Surrogate-model predictions for known or invented materials

1. V₂CoIr₉ (P4/mmm): ML-r2SCAN enthalpy of formation -0.34 eV per atom
2. CoAl/Si(001) Schottky junction: ML-r2SCAN with HSE06 band edges (remark: this method failed a lab check) Schottky barrier Φ_n 0.51 eV